Surrogate-model predictions

Within surrogate r2SCAN+rVV10, F-43m ThNiSn(110) on Fm-3m Rb2O(110) is found to have a work of separation (WoS) of 2.1 J/m2. FeCo(110) covered by ScAs(100) was studied in surrogate r2SCAN+rVV10, where its work of separation (WoS) equals 2.47 J/m2. the V-terminated SrVO3(001) (cubic perovskite type)/Ta(110) interface was studied in surrogate r2SCAN+rVV10 (remark: this method has passed no lab check, and failed one on pairs that react), where its interfacial cleavage energy equals 3.65 J/m2. InAs(100) covered by HfSiO4(110) was studied in surrogate r2SCAN+rVV10, where its work of separation (WoS) equals 0.52 J/m2. Within surrogate r2SCAN+rVV10, WSi2(110) covered by Ir3Si(101) is found to have a work of separation (WoS) of 4.7 J/m2. MgS(100) covered by Zr5Al3C(10-10) was studied in surrogate r2SCAN+rVV10 (remark: this method failed a lab check: work of separation), where its work of separation (WoS) equals 0.89 J/m2. Within surrogate r2SCAN+rVV10, Sb(0001) covered by LaPb3(111) is found to have a work of separation (WoS) of 0.62 J/m2. Cmcm NiB(010) on Pnma SrSnO3(010) was studied in surrogate r2SCAN+rVV10 (remark: this method failed a lab check: work of separation), where its work of separation (WoS) equals 1.67 J/m2. Within surrogate r2SCAN+rVV10, TaSi2(10-11) covered by V6Si5(010) is found to have a work of separation (WoS) of 4.03 J/m2. Ba3P14(010) covered by TiS3(001) was studied in surrogate r2SCAN+rVV10, where its work of separation (WoS) equals 0.24 J/m2. Within surrogate r2SCAN+rVV10, Pbam Y4C5(010) on Pm-3m HoHg(110) is found to have a work of separation (WoS) of 2.39 J/m2. In(110) covered by SrSn(010) was studied in surrogate r2SCAN+rVV10, where its work of separation (WoS) equals 0.91 J/m2. BaB2O4(11-20) covered by AlB2-type YSi2(11-20) was studied in surrogate r2SCAN+rVV10 (remark: this method failed a lab check: work of separation), where its work of separation (WoS) equals 1.21 J/m2. Within surrogate r2SCAN+rVV10, AgScSe2(10-10) covered by KErTe2(11-20) is found to have a work of separation (WoS) of 0.75 J/m2. Fe2B(211) covered by TiIr3(110) was studied in surrogate r2SCAN+rVV10, where its work of separation (WoS) equals 4.76 J/m2. Within surrogate r2SCAN+rVV10, Nb(110) covered by Bi(0001) is found to have a work of separation (WoS) of 1.47 J/m2. Cu2CdSiS4(010) covered by Ag2ZnSiS4(010) was studied in surrogate r2SCAN+rVV10, where its work of separation (WoS) equals 0.77 J/m2. I4/m Nb4N5(001) on P42/mnm RuO2(110) was studied in surrogate r2SCAN+rVV10, where its work of separation (WoS) equals 2.72 J/m2. Within surrogate r2SCAN+rVV10, the C(111) (diamond structure)/Ga(010) interface (remark: this method failed its lab check) is found to have an interfacial cleavage energy of 1.09 J/m2. Within surrogate r2SCAN+rVV10, Si(110) covered by CrB4(001) (remark: this method failed a lab check: work of separation) is found to have a work of separation (WoS) of 3.19 J/m2. the Bi2O3(−101) (bismite type)/Tl(0001) interface was studied in surrogate r2SCAN+rVV10 (remark: this method failed a lab check: a work of adhesion's change between two substrates), where its interfacial cleavage energy equals 0.57 J/m2. ZnTe(110) covered by BaBiO3(10-1) was studied in surrogate r2SCAN+rVV10, where its work of separation (WoS) equals 1 J/m2. Within surrogate r2SCAN+rVV10, Al(111) covered by TiSi2(010) [Cmcm] is found to have a work of separation (WoS) of 2.93 J/m2. Within surrogate r2SCAN+rVV10, P4/mbm YB4(001) on R-3m GaGeTe(0001) (remark: this method failed a lab check: work of separation) is found to have a work of separation (WoS) of 1.08 J/m2. Cu3Au(111) covered by TbMg(110) was studied in surrogate r2SCAN+rVV10, where its work of separation (WoS) equals 2.77 J/m2. WC(10-10) covered by Hf(0001) was studied in surrogate r2SCAN+rVV10, where its work of separation (WoS) equals 5.67 J/m2. Within surrogate r2SCAN+rVV10, ScSb(100) covered by Cu3Ge(001) is found to have a work of separation (WoS) of 1.6 J/m2. the B-terminated W2B(001) (CuAl2 type)/Pb(111) interface was studied in surrogate r2SCAN+rVV10 (remark: this method has passed no lab check, and failed one on pairs that react), where its interfacial cleavage energy equals 1.43 J/m2. Within surrogate r2SCAN+rVV10, I4/mmm Hf3Te2(001) on P42/n Hf3Ge(100) is found to have a work of separation (WoS) of 1.59 J/m2. Fm-3m ZrN(100) on Fm-3m Na2S(111) was studied in surrogate r2SCAN+rVV10 (remark: this method failed a lab check: work of separation), where its work of separation (WoS) equals 0.48 J/m2. Within surrogate r2SCAN+rVV10, P63mc ZnS(10-10) [4H polytype] on R-3 SbI3(0001) is found to have a work of separation (WoS) of 0.23 J/m2. Within surrogate r2SCAN+rVV10, MgTi2O5(110) covered by CaWO4(001) is found to have a work of separation (WoS) of 0.88 J/m2.